# ML estimates for known or invented materials

Formula, Symmetry, Case, Theory, Remark, Result
trigonal MgBr₂(0001) on top of monoclinic Zn₃Mo₂O₉(001), -, -, ML-r2SCAN+rVV10, this method failed a lab check, ideal work of separation 0.2 J m⁻²
K2Sr3(SeO3)4, P4/mnc, -, ML-HSE06, -, predicted VBM–CBM gap 5.3 eV
Re(0001) on a Ti-terminated Ti₃SiC₂(0001) (312 MAX structure) substrate, -, -, ML-r2SCAN+rVV10, this method failed a lab check, ideal work of separation 5.3 J m⁻²
"crystalline Zn₃Ru/amorphous HfSiO₄ stack, interfacial oxygen 2 nm⁻²", -, -, ML-r2SCAN, a learned potential made the glass, rigid work of separation 1.3 J m⁻²
tetragonal Cu₂LuKO₄, "P4/mmm, #123", -, ML-r2SCAN, -, effective mass (holes) 0.6 mₑ
trigonal Ba₃Te₂Se, "P3̄m1, #164", -, ML-r2SCAN+rVV10, -, bulk modulus B0 35 GPa
Sr/GaP(001) Schottky contact, -, -, ML-r2SCAN, -, interfacial energy γ -2.0 J m⁻²
ScPd2Zn10, Fmmm, -, ML-r2SCAN, -, ωp 5.0 eV
Rb3KTiO4, P21/c, (102) surface, ML-r2SCAN, -, γ_surf 0.4 J m⁻²
crystalline Nb3ScN4 on amorphous HfO2 with 2 O/nm² between them, -, -, ML-r2SCAN, a learned potential made the glass, rigid work of separation 3.8 J m⁻²
In2TeSe4, P63/m, -, ML-r2SCAN, -, modulus of rigidity 11 GPa
Fe₃Ti/amorphous SiO₂ stack, -, -, ML-r2SCAN, a learned potential made the glass, rigid work of separation 2.3 J m⁻²